At the ML-r²SCAN+U+rVV10 level, Cu23O12 (space group P222) shows a predicted bandgap of 0.04 eV. According to ML-DFT (r2SCAN), monoclinic KMg₃SeO₂F₇ (space group P2₁, no. 4) has an elastic shear modulus of 35.2 GPa. According to ML-DFT (r2SCAN), BaAl2HfO6 (space group C2/c) (temperature: 300) has a κ_L (avg., isotopically pure, 300 K, r2SCAN-BTE) of 3.8 W/(m K). According to ML-DFT (r2SCAN), tetragonal CoMg₂Ga₂ (110) (space group I4/mmm, no. 139) has a surface energy σ of 0.88 J m-2. According to ML-r²SCAN+rVV10, amorphous Al95Pb5 oxynitride with 20% N (remark: a learned potential made the glass) has a Young's modulus of 162 GPa. According to ML-DFT (r2SCAN), Al-La-Ta-Si-O glass (cation ratio Al:La:Ta:Si = 37:31:16:16) (remark: a learned potential made the glass) has a predicted energy gap including band tails of 4.23 eV. At the ML-DFT (r2SCAN) level, an amorphous SiO₂/HfO₂ stack with an oxide layer whose cations are 50% tantalum and 50% yttrium (remark: a learned potential made the glass; this method failed a lab check; the HfO2 is largely crystalline) shows a V_t shift of -0.194 V. According to ML-DFT (r2SCAN), Tm2Ni2Ge (space group P4/mbm) has a resistivity ρ at 300 K of 31.6 μΩ·cm. At the ML-DFT (r2SCAN) level, Te-Ti-Ta-Zr-O glass (cation ratio Te:Ti:Ta:Zr = 60:20:11:9) (remark: a learned potential made the glass) shows a low-frequency dielectric constant of 22.2. According to ML-hybrid DFT (HSE06), orthorhombic KLa₃O₅ (space group Pnma, no. 62) has a formation energy from the elements of -3.12 eV per atom. According to ML-DFT (r2SCAN), cubic Gd₆ScInO₁₂ (space group F-43m, no. 216) (temperature: 300) has a κ_L (avg., isotopically pure, 300 K, r2SCAN-BTE) of 10.4 W/(m K). At the ML-r²SCAN+rVV10 level, cubic Zr₆BiSb (211) (space group Pm-3, no. 200) shows a surface energy σ of 1.64 J m-2.